Within ML-r2SCAN, hexagonal CsScAl<sub>2</sub>Sb<sub>2</sub> [P6<sub>3</sub>/mmc] is found to have a formation energy of -0.5 eV atom⁻¹.
SrCa2InPN10 [Pmn21] was studied in ML-r2SCAN, where its valence-band hole effective mass equals 3 m₀.
Within ML-r2SCAN, orthorhombic BaCaTi<sub>2</sub>O<sub>6</sub> [Amm2] is found to have a valence-band hole effective mass of 1.6 m₀.
tetragonal Ti<sub>2</sub>CoNiPt<sub>2</sub>Rh<sub>2</sub> [P-4m2] was studied in ML-r2SCAN, where its estimated energy gap equals 0.0 eV.
Within ML-r2SCAN, the (103) surface of Zr2InTe7RhAu [P4mm] is found to have a specific surface energy of 0.3 J/m^2.
CoTaNbO6 [P4_2nm, #102] was studied in ML-r2SCAN+U, where its formation energy equals -2.7 eV atom⁻¹.
Within ML-r2SCAN, the (10-12) surface of Ho2ScTiRe6Ru2 [P3m1] is found to have a specific surface energy of 2.6 J/m^2.
Within ML-r2SCAN, the hexagonal La<sub>2</sub>V<sub>3</sub>Si (20-21) surface [P6<sub>3</sub>/mmc] is found to have a specific surface energy of 1.1 J/m^2.
rhombohedral NiMoF<sub>6</sub> [R-3] was studied in ML-r2SCAN+rVV10, where its modulus of rigidity (G) equals 31 GPa.
KBa2B6C6 [R-3m] was studied in ML-r2SCAN, where its formation energy equals -0.2 eV atom⁻¹.
Within ML-r2SCAN, monoclinic Cu<sub>2</sub>Sn<sub>3</sub>O<sub>8</sub> [C2/m] is found to have a bulk modulus K of 132 GPa.
GaAs/Hg0.3125Zn0.6875S0.5Se0.5 on InP(001) was studied in ML-HSE06 with spin–orbit coupling (remark: this method failed a lab check), where its VBM of the first layer relative to the second layer equals 0.8 eV.
Within ML-r2SCAN, a Hf<sub>3</sub>C/amorphous hafnium silicate stack (remark: a learned potential made the glass; this method failed a lab check) is found to have an EWF of 3.9 eV.
Within ML-r2SCAN+U and HSE06, orthorhombic Cd<sub>2</sub>YCu<sub>2</sub>CoO<sub>7</sub> [Ima2] is found to have a static dielectric constant ε<sub>0</sub> of 14.
Within ML-r2SCAN, a dilute Zn impurity in hexagonal V [P6<sub>3</sub>/mmc] is found to have an enthalpy of dissolution of the solute from its elemental form of -0.1 eV.
amorphous silicon-carbon-nitrogen-hydrogen (19 at.% Si, 18 at.% C, 16 at.% N and 47 at.% H, 1.831 g/cc) was studied in ML-r2SCAN+rVV10 (remark: a learned potential made the glass), where its tensile modulus equals 70 GPa.
Within ML-PBEsol with spin–orbit coupling, tetragonal SrAu<sub>4</sub>Cd<sub>2</sub> [I4/mmm] is found to have a bulk resistivity at room temperature of 15 micro-ohm cm.
Within ML-r2SCAN+U, rhombohedral FrAlCl<sub>6</sub> [R-3] is found to have a CBM effective mass of 4 m₀.
Within ML-HSEsol, MgCd3Ge4P8 [P1] is found to have a static dielectric constant ε<sub>0</sub> of 11.
SrCu2InCl8 [P-1] was studied in ML-r2SCAN, where its estimated energy gap equals 0.0 eV.
AgMg(110) on NaCl(110) (rock salt structure) was studied in ML-r2SCAN+rVV10 (remark: this method failed a lab check), where its work of interfacial separation per unit area equals 0.4 J/m^2.
orthorhombic Sr<sub>2</sub>MnBe<sub>4</sub>P<sub>3</sub>Pt<sub>6</sub> [Cmme] was studied in ML-r2SCAN, where its formation energy equals -0.9 eV atom⁻¹.
Within ML-r2SCAN, the Zr–Sc antisite pair in rhombohedral Sc<sub>3</sub>ZrNi [R3m] (charge: 0) is found to have a formation energy of a close antisite pair of 0.1 eV.
Within an ML model of the study of adsorption in HSE06 (starting from r2SCAN's structures), the orthorhombic SrMgO<sub>2</sub> (210) surface [Pnma] is found to have a HSE06 adsorption energy of F of -0.1 eV.
Within ML-r2SCAN with HSE06's shift, a-Ti<sub>0.75</sub>Hf<sub>0.25</sub>O<sub>2</sub> (remark: a learned potential made the glass; this method failed a lab check) is found to have an estimated E<sub>g</sub> (Tauc) of 4.1 eV.
Within ML-r2SCAN+rVV10, a-In<sub>0.24</sub>Ga<sub>0.21</sub>Ge<sub>0.25</sub>S<sub>0.3</sub> (remark: a learned potential made the glass) is found to have a density (d) of 5.0 g/cm^3.
Pr6Mg3OsPt2Se12O6 [P21/c] was studied in ML-r2SCAN, where its formation energy equals -2.1 eV atom⁻¹.
Within ML-r2SCAN+rVV10, Os(0001) on CaTiO3(100) (orthorhombic perovskite structure) (remark: this method failed a lab check) is found to have a work of interfacial separation per unit area of 1.3 J/m^2.
Within ML-r2SCAN+rVV10 with HSE06 band edges, the tetragonal zirconia-structured hafnium oxide (101)–palladium(111) interface is found to have a φ<sub>Bn</sub> of 3.0 eV.
A substitutional lanthanum impurity at the calcium site in orthorhombic Ba<sub>3</sub>CaSi<sub>2</sub> [Ibam] was studied in ML-HSE06 (remark: further charges may be stable), where its charge-state transition level (0/+) referenced to the VBM equals 0.3 eV.
monoclinic BaTcH<sub>9</sub> [C2/c] was studied in ML-r2SCAN, where its CBM effective mass equals 1.5 m₀.
In2SiSe [I-42d] was studied in ML-r2SCAN, averaged at 300 K, over all directions, where its ⟨m<sub>h</sub>*⟩ equals 0.6 m₀.